WBaSeS5F2 (space group P2_1/c, #14), 300 K by ML-r2SCAN => phonon thermal conductivity of the isotopically pure crystal 0.9 W/m-K
CoBa8O2 (space group C2/m, #12) by ML-r²SCAN+rVV10 => compression modulus 10 GPa
IrNaCsCl6 (space group P-31c, #163) by ML-r²SCAN+rVV10 => hole effective mass 12 m_e
Nb32CrBa3O56 (space group Pm, #6) by ML-r2SCAN => hole effective mass 8 m_e
Mo on 4H-SiC(000-1) by ML-r2SCAN => interfacial energy 1.9 J m⁻²
Ni3MgSc2 (space group P4/mmm, #123), (110) slab by ML-r2SCAN => E_vac − EF 3.7 eV
Zr2Sc4Cu4Ge9Bi2 (space group P3m1, #156) by ML-r2SCAN => formation energy -0.5 eV per atom
PdBaF4 (space group I4/mcm, #140), (112) slab, from the bulk band edges by ML-r2SCAN => ionization energy 6.2 eV